Estimated by a model fitted to DFT

With surrogate HSE06, we obtain for a nearest-neighbor pair of substitutional sulfur on the silicon sublattice and a lithium atom occupying a germanium site in zinc-blende SiGe (an ordered alloy) (remark: shallow levels aren't counted) a +1/0 thermodynamic level below the CBM of 0.96 eV.
With estimated HSE06, we obtain for Sc substituting for Si with P occupying one O site as its nearest neighbour in α-quartz SiO2 (P3221) (remark: shallow levels aren't counted) a transition level below conduction band (+2/+1) of 5.76 eV.
Calculations on the Ga_In-Sc_In pair in c-In2O3 with surrogate HSE06 (remark: shallow levels aren't counted) yield a ε(+1/0) measured down from the conduction band edge of 2.08 eV.
With ML-predicted HSE06, we obtain for P on O's site next to a vacancy of Ga in beta-Ga2O3 (remark: shallow levels aren't counted) a depth of the +5/+4 level below the CBM of 3.02 eV.
Calculations on As replacing a Mo atom paired with a Ca_Mo substitution in bulk 2H-MoS2 with ML-estimated HSE06 (remark: shallow levels aren't counted) yield a CBM-referenced depth of ε(0/-1) of 1.2 eV.
With ML-HSE06, we obtain for a N_O substitution next to tin replacing a scandium atom in C-type Sc2O3 (remark: shallow levels aren't counted) a depth of the 0/-2 level below the CBM of 0.87 eV.
Calculations on Hf replacing a Zr atom next to a Ni atom occupying a Zr site in monoclinic ZrO2 with ML-predicted HSE06 (remark: shallow levels aren't counted) yield an energy of the -1/-2 transition below the conduction band bottom of 3.55 eV.
Calculations on a Ge_Cu substitution paired with In substituting for Cu in cuprite Cu2O with surrogate HSE06 (remark: shallow levels aren't counted) yield a charge transition level (+1/0) below the conduction band minimum of 0.57 eV.
Calculations on a complex of vanadium at an interstitial site and an Al-for-Ga substitution in gallium mononitride with ML-predicted HSE06 hybrid DFT (remark: shallow levels aren't counted) yield an E_CBM - E(+1/+2) of 1.09 eV.
Calculations on Ta on Al's site next to Ti on Al's site in α-Al2O3 with ML-estimated HSE06 (remark: shallow levels aren't counted) yield a ε(-2/-3) measured down from the conduction band edge of 0.29 eV.
Calculations on Te at an As site beside substitutional Mo on the B sublattice in cubic BAs with estimated HSE06 (remark: shallow levels aren't counted) yield a transition level below conduction band (+2/+1) of 1.34 eV.
With ML-HSE06, we obtain for Re substituting for Zn immediately neighbouring the Ag_Zn substitutional defect in wurtzite ZnO (P63mc) (remark: shallow levels aren't counted) a +2/+1 transition level relative to the CBM (downward) of 0.94 eV.
With surrogate HSE06 hybrid DFT, we obtain for the complex formed by a substitutional Si impurity at the N site and vanadium at an interstitial site in cubic boron nitride (remark: shallow levels aren't counted) a (3+/2+) defect level below the bottom of the conduction band of 5.75 eV.
With ML-predicted HSE06, we obtain for P substituting for Si immediately neighbouring an interstitial Na atom in beta-Si3N4 (P63/m) (remark: shallow levels aren't counted) a CBM-referenced depth of ε(-2/-4) of 0.09 eV.
Calculations on a complex of Zn substituting for Y and substitutional Sc on the Y site at nearest-neighbour separation in cubic Y2O3 (Ia-3) with surrogate HSE06 (remark: shallow levels aren't counted) yield a transition level below conduction band (-1/-3) of 0.34 eV.
Calculations on Ca in place of one Mg atom paired with interstitial O in MgO (Fm-3m) with ML-estimated HSE06 (remark: shallow levels aren't counted) yield a 0/-2 transition level relative to the CBM (downward) of 2.09 eV.